Surrogate-model predictions for possibly hypothetical materials (not simulated directly).

When Y₂ZnSe₄ (No. 186) is calculated with ML-DFT (r2SCAN), the static dielectric constant is 13.8.
When Ag₂BeTiS₄ (No. 82) is calculated with ML-DFT (r2SCAN), the static dielectric constant is 10.6.
When MgBeSi₈C₆N₄ (No. 148) is calculated with ML-r²SCAN and r²SCAN+rVV10, the static dielectric constant is 10.2.
We ran ML-HSEsol on AgAu₄I₄Cl (No. 24) and found that its static dielectric constant is 5.72.
We ran ML-r²SCAN+U and HSE06 on Ra₂SnMoO₂F₈ (No. 15) and found that its static dielectric constant is 13.1.
We ran ML-DFT (r2SCAN) on K2Cr4O13 (Pc) and found that its static dielectric constant is 6.8.
When CsTaWN4 (R-3m) is calculated with ML-DFT (r2SCAN), the static dielectric constant is 14.3.
We ran ML-DFT (r2SCAN) on NaLuF4 (P3) and found that its static dielectric constant is 9.2.
We ran ML-DFT (r2SCAN) on Al6CON4 (P1) and found that its static dielectric constant is 8.7.
When AgBePS₄ (No. 33) is calculated with ML-DFT (r2SCAN), the static dielectric constant is 8.0.
We ran ML-r²SCAN and HSE06 on CdTcO₃ (No. 62) and found that its static dielectric constant is 28.3.
We ran ML-r²SCANh on Sc₃InGa₂HgS₁₀ (No. 2) and found that its static dielectric constant is 15.1.
When Ba4NpS6 (R-3c) is calculated with ML-DFT (r2SCAN), the static dielectric constant is 13.9.
When Li₂ZrTeO₆ (No. 146) is calculated with ML-hybrid DFT (HSE06), the static dielectric constant is 18.6.
When Na2Li2CeO4 (Pm) is calculated with ML-DFT (r2SCAN), the static dielectric constant is 13.3.
When RbSr₂Al(CN₂)₄ (No. 15) is calculated with ML-DFT (r2SCAN), the static dielectric constant is 9.2.
We ran ML-DFT (r2SCAN) on HLa2NbO6 (P21/c) and found that its static dielectric constant is 30.6.
When Ba₃Zn₂O₄F₂ (No. 139) is calculated with ML-r²SCAN and HSE06, the static dielectric constant is 18.2.
When CoWO₃(SeO₃)·H₂O (No. 2) is calculated with ML-r²SCAN+U and HSE06, the static dielectric constant is 9.5.
We ran ML-r²SCAN+U and HSE06 on Zn₄Cr₆Ga₂Cu₃O₂₅ (No. 7) and found that its static dielectric constant is 14.1.
We ran ML-r²SCAN+U, with HSE06's ε∞ on EuIn₂AgO₅ (No. 11) and found that its static dielectric constant is 12.9.
When Ti₂₅WO₅₃ (No. 5) is calculated with ML-r²SCAN+U and HSE06, the static dielectric constant is 63.1.
We ran ML-DFT (r2SCAN) on CsRb₃C₂O₆ (No. 14) and found that its static dielectric constant is 7.1.
When Mg(NH₂)F (No. 33) is calculated with ML-DFT (r2SCAN), the static dielectric constant is 5.46.
We ran ML-r²SCAN+rVV10 on Pb25Mg7Se8S24 (R3m) and found that its static dielectric constant is 78.
When Sr₂Zn₃CdSb₄ (No. 62) is calculated with ML-DFT (r2SCAN), the static dielectric constant is 26.4.
When CaYAl₃O₇ (No. 35) is calculated with ML-DFT (r2SCAN), the static dielectric constant is 11.7.
We ran ML-DFT (r2SCAN) on RbNa₂SbO₂ (No. 58) and found that its static dielectric constant is 8.0.
When SrMo₂O₄(AsO₄)₂ (No. 14) is calculated with ML-DFT (r2SCAN), the static dielectric constant is 12.9.
We ran ML-DFT (r2SCAN) on Pr(OH)₂Cl (No. 11) and found that its static dielectric constant is 9.8.
When ordered Mg₀.₅Zn₀.₅Se (No. 5) is calculated with ML-r²SCAN and r²SCAN+rVV10, the static dielectric constant is 7.9.
When UVFe₁₇S₅O₁₈ (No. 14) is calculated with ML-PBEsol+U, the static dielectric constant is 18.0.